Surrogate-model predictions for real and hypothetical materials

ML-DFT-HSE06 run on scandium tungsten oxide (Sc6WO12) (space group No. 148), H_i (remark: further charges may be stable) finished: (0/−1) thermodynamic transition level above the valence band edge = 4.20 eV
ML-DFT-HSE06 run on bismuth niobium oxide (BiNbO4) (space group No. 2), H_i (remark: further charges may be stable) finished: (0/−1) thermodynamic transition level above the valence band edge = 3.54 eV
ML-r²SCAN+rVV10 with HSE06 band edges run on tin sulfide (SnS2) (space group No. 164), Al_Sn (remark: further charges may be stable) finished: (0/−1) thermodynamic transition level above the valence band edge = 0.68 eV
ML-DFT-HSE06 run on B2BaSe6 (space group No. 64), Ge_Se (remark: further charges may be stable) finished: (0/−1) thermodynamic transition level above the valence band edge = 1.65 eV
ML-DD-RSH-CAM run on Ca2Al2Hf2O9 (space group Pbcn), Na on Ca's site (remark: further charges may be stable) finished: (0/−1) thermodynamic transition level above the valence band edge = 2.31 eV
ML-DFT-HSE06 run on MgTi2O2(PO4)2 (space group P21/c), C on O's site (remark: further charges may be stable) finished: (0/−1) thermodynamic transition level above the valence band edge = 3.45 eV
ML-r²SCAN with HSE06 band edges run on BH4Na (space group No. 137), Si_B (remark: further charges may be stable) finished: (0/−1) thermodynamic transition level above the valence band edge = 5.45 eV
ML-r²SCAN+rVV10 with HSE06 band edges run on potassium radium mercury arsenide (KRaHgAs) (space group No. 216), Ra_i (remark: further charges may be stable) finished: (0/−1) thermodynamic transition level above the valence band edge = 1.22 eV
ML-DFT-HSE06 run on Ag9Br2F22In5 (space group No. 146), V_Ag (remark: further charges may be stable) finished: (0/−1) thermodynamic transition level above the valence band edge = 0.73 eV
ML-DFT-HSE06 run on PScSe4 (space group No. 2), V_Sc (remark: further charges may be stable) finished: (0/−1) thermodynamic transition level above the valence band edge = 0.85 eV
ML-r²SCAN with HSE06 band edges run on Bi7Cs7RbSbSn8 (space group No. 186), Zn_Bi (remark: further charges may be stable) finished: (0/−1) thermodynamic transition level above the valence band edge = 0.38 eV
ML-DFT-HSE06 run on AgAlGe2O6 (space group No. 15), N_O (remark: further charges may be stable) finished: (0/−1) thermodynamic transition level above the valence band edge = 1.46 eV
ML-DFT-HSE06 run on AgC4NH3I (space group P-1), Ag on N's site (remark: further charges may be stable) finished: (0/−1) thermodynamic transition level above the valence band edge = 1.64 eV
ML-DFT-HSE06 run on thallium gold fluoride (TlAu2F7) (space group No. 15), V_F (remark: further charges may be stable) finished: (0/−1) thermodynamic transition level above the valence band edge = 2.58 eV
ML-DD-RSH-CAM run on Ag2CdOS3Sn (space group No. 8), Ni_Sn (remark: further charges may be stable) finished: (0/−1) thermodynamic transition level above the valence band edge = 0.41 eV
ML-DFT-HSE06 run on barium lanthanum uranium sulfide (Ba2LaUS6) (space group No. 14), V_U (remark: further charges may be stable) finished: (0/−1) thermodynamic transition level above the valence band edge = 1.27 eV
ML-DFT-HSE06 run on BaMg2Sb2 (space group P-3m1), Li on Mg's site (remark: further charges may be stable) finished: (0/−1) thermodynamic transition level above the valence band edge = 0.02 eV
ML-DFT-HSE06 run on AgPSSn (space group No. 160), V_Sn (remark: further charges may be stable) finished: (0/−1) thermodynamic transition level above the valence band edge = 0.45 eV
ML-DFT-HSE06 run on gallium aluminum nitride (Ga2AlN3) (space group No. 44), Mg_Al (remark: further charges may be stable) finished: (0/−1) thermodynamic transition level above the valence band edge = 0.48 eV
ML-r²SCAN with HSE06 band edges run on Ca3Be3Si4C2O18 (space group C2), Ag on Ca's site (remark: further charges may be stable) finished: (0/−1) thermodynamic transition level above the valence band edge = 2.73 eV
ML-DFT-HSE06 run on sodium osmium hydride (Na4OsH6) (space group No. 167), V_Os (remark: further charges may be stable) finished: (0/−1) thermodynamic transition level above the valence band edge = 2.63 eV
ML-r²SCAN with HSE06 band edges run on AgInMg3Se5Te2 (space group No. 20), V_Se (remark: further charges may be stable) finished: (0/−1) thermodynamic transition level above the valence band edge = 1.47 eV
ML-DFT-HSE06 run on SrSn2P2 (space group P42mc), O on P's site (remark: further charges may be stable) finished: (0/−1) thermodynamic transition level above the valence band edge = 0.69 eV
ML-r²SCAN with HSE06 band edges run on Ge3N4 (space group No. 227), Cr_Ge (remark: further charges may be stable) finished: (0/−1) thermodynamic transition level above the valence band edge = 2.73 eV
ML-r²SCAN with HSE06 band edges run on C5H5CoN7O2 (space group No. 14), H_C (remark: further charges may be stable) finished: (0/−1) thermodynamic transition level above the valence band edge = 1.75 eV
ML-DD-RSH-CAM run on scandium niobium oxide (ScNbO4) (space group No. 12), Nb_i (remark: further charges may be stable) finished: (0/−1) thermodynamic transition level above the valence band edge = 5.56 eV
ML-r²SCAN with HSE06 band edges run on AgCuHgSiSe4 (space group I-4), P on Si's site (remark: further charges may be stable) finished: (0/−1) thermodynamic transition level above the valence band edge = 1.02 eV
ML-DD-RSH-CAM run on O4SiTi (space group No. 216), Ag_Ti (remark: further charges may be stable) finished: (0/−1) thermodynamic transition level above the valence band edge = 4.09 eV
ML-r²SCAN with HSE06 band edges run on Ge2In6O9Pt (space group No. 225), Si_In (remark: further charges may be stable) finished: (0/−1) thermodynamic transition level above the valence band edge = 2.61 eV
ML-r²SCAN with HSE06 band edges run on thallium copper uranium sulfide (TlCuUS3) (space group No. 2), Cu_U (remark: further charges may be stable) finished: (0/−1) thermodynamic transition level above the valence band edge = 0.55 eV
ML-r²SCAN with HSE06 band edges run on BN (space group P63mc), Ag on N's site (remark: further charges may be stable) finished: (0/−1) thermodynamic transition level above the valence band edge = 3.52 eV
ML-DD-RSH-CAM run on P4SiSnZn2 (space group No. 82), C_P (remark: further charges may be stable) finished: (0/−1) thermodynamic transition level above the valence band edge = 0.05 eV